This document contains no calculations or measurements, only machine-learned estimates of what each named method would give. Some random noise has been added.

Going by ML-predicted hybrid DFT (HSE06), the total cluster binding energy for the vacancy-dopant cluster Se3MgV in diamond cubic elemental silicon (Fd-3m) (remark: all defects neutral) should be 9.7 eV.
We consider Mg on Si's site next to Sc on Si's site in zinc-blende SiGe (F-43m, an ordered alloy), for which the ML-predicted hybrid DFT (HSE06) binding energy (positive if they attract) (between neutral defects) is about 0.5 eV.
This section concerns a defect pair of a Ge monovacancy and Ge-site Au (V_{Ge}–Au_{Ge}) in zincblende SiGe (F-43m, no. 216, an ordered alloy), whose binding energy (positive if they attract) (between neutral defects) in ML-predicted hybrid DFT (HSE06) is 1.5 eV.
For a vacancy whose nearest neighbours include one Bi in Si-I after capturing an interstitial tungsten atom, the neutral-interstitial binding energy at the ML-predicted hybrid DFT (HSE06) level of theory is 2.6 eV.
Next is a pair made of the Zr interstitial and substitutional Ga on the Si site in zinc-blende SiGe (ordered alloy), where ML-predicted hybrid DFT (HSE06) puts the association energy (energy released on pairing) for neutral pair from neutral constituents at 1.5 eV.
The ML-predicted hybrid DFT (HSE06) number for the Eb for neutral defects (isolated defects minus complex) of a Sr substitutional paired with Zr at an interstitial site (Sr_Si–Zr_i) in diamond cubic silicon (Fd-3m) is about 3.0 eV.
As for a single TeSb3V defect in elemental silicon-I, the full dissociation energy (cost of separating the cluster into a vacancy and individual dopants, all neutral) with ML-predicted hybrid DFT (HSE06) comes out at about 7.28 eV.
The ML-predicted hybrid DFT (HSE06) data give the incremental interstitial binding energy for an extra copper atom between lattice sites trapped by a complex of one vacancy and four Bi on adjoining lattice sites in diamond-cubic germanium (Fd-3m, No. 227) (remark: all defects neutral) as 1.0 eV.
For reference, the ML-predicted hybrid DFT (HSE06) association energy for neutral defects (isolated defects minus complex) for Cuᵢ–Hfᵢ in Si is 0.9 eV.
According to ML-predicted hybrid DFT (HSE06), the binding energy (positive if bound) for neutral pair from neutral constituents for a Bi substitutional paired with a Zr substitutional in Si-I equals 1.4 eV.
Turning to interstitial Hf next to interstitial Zr in diamond cubic Si (Fd-3m), the ML-predicted hybrid DFT (HSE06) binding energy (positive if they attract) (between neutral defects) amounts to about 1.22 eV.
The ML-predicted hybrid DFT (HSE06) result for the pairing energy (neutral pair from neutral constituents, positive if bound) of Ni on the Ge site paired with vanadium on the Si site in zinc-blende Si0.5Ge0.5 (chemically ordered alloy) is about 1.57 eV.
Our ML-predicted hybrid DFT (HSE06) estimate of the sequential binding energy (energy with which the preformed neutral cluster holds one further neutral interstitial) for an interstitial oxygen atom held at a vacancy with two S on neighbouring lattice sites in Si-I is 2.84 eV.
With ML-predicted hybrid DFT (HSE06), the complex binding energy for neutral defects (energy cost of separating the pair) for the Sr-Be pair (Sr<sub>Ge</sub>–Be<sub>Ge</sub>) in zinc blende Si<sub>0.5</sub>Ge<sub>0.5</sub> (an ordered alloy) is 1.0 eV.
For the interstitial trapping energy for the B_i defect trapped by a vacancy decorated with two N on adjacent substitutional sites in diamond cubic Si (Fd-3m) (remark: all defects neutral), the ML-predicted hybrid DFT (HSE06) value is 3.4 eV.
Density functional theory with ML-predicted hybrid DFT (HSE06) puts the pairing energy (energy cost of separating the pair) for neutral defects for the (Fe_Ge + Cd_Si) complex in zinc blende SiGe (long-range-ordered alloy) at 0.0 eV.
Estimated pairing energy (neutral pair from neutral constituents, energy released on pairing) for the (As_Si + W_i) complex in Si (silicon) (ML-predicted hybrid DFT (HSE06)): 0.0 eV.
